K2SrCd2Te4 (No. 12)
functional: ML-r²SCAN+rVV10
hole mass (along c): 1.01 m_e

Li3Mg2H3F10 (R-3)
functional: ML-r²SCAN
hole mass (along c): 17.2 m_e

Sc3Sn2V(AsO4)6 (No. 2)
functional: ML-r²SCAN+U
hole mass (along c): 16.7 m_e

TcCl4 (technetium tetrachloride) (No. 61)
functional: ML-r²SCAN+rVV10
hole mass (along c): 16.6 m_e

Cs2SiAg3PdF18 (No. 4)
functional: ML-r²SCAN
hole mass (along c): 12.1 m_e

Cs2Pd3(As2O7)2 (Cmc21)
functional: ML-r²SCAN
hole mass (along c): 10.1 m_e

CsKNa2Te2 (No. 160)
functional: ML-r²SCAN+rVV10
hole mass (along c): 4.0 m_e

WMo2O2S4 (No. 187)
functional: ML-r²SCAN+rVV10
hole mass (along c): 4.7 m_e

CaAg2HfF8 (No. 82)
functional: ML-r²SCAN
hole mass (along c): 17.9 m_e

Ba2Y4ScCu3Te11 (No. 2)
functional: ML-r²SCAN+rVV10
hole mass (along c): 0.74 m_e

Ti7Cu2SiSb6O32 (No. 167)
functional: ML-r²SCAN
hole mass (along c): 26.2 m_e

Ca11AlP9 (No. 45)
functional: ML-r²SCAN+rVV10
hole mass (along c): 0.67 m_e

Cd2SbAs2Cl (No. 15)
functional: ML-r²SCAN+rVV10
hole mass (along c): 0.41 m_e

CsNa2Zn2In2Te2As3 (P21)
functional: ML-r²SCAN+rVV10
hole mass (along c): 2.22 m_e

KBiVCl6 (P-31c)
functional: ML-r²SCAN+U+rVV10
hole mass (along c): 47 m_e

SrAlPO (Pmc21)
functional: ML-r²SCAN
hole mass (along c): 1.69 m_e